Machine-learning estimates, not calculations

{"formula": "low quartz (SiO2)", "case": "P_Si substitution beside substitutional Li on the Si sublattice", "xc": "estimated HSE06", "charge-conserving binding energy for Li_Si(+1) + P_Si(+1) → Li_Si–P_Si(+2) [eV]": 0.08}
{"formula": "zircon-type ZrSiO4", "case": "La substituting for Zr next to Sr at a Si site", "xc": "ML-HSE06", "binding energy at E_F = mid-gap [eV]": -0.4}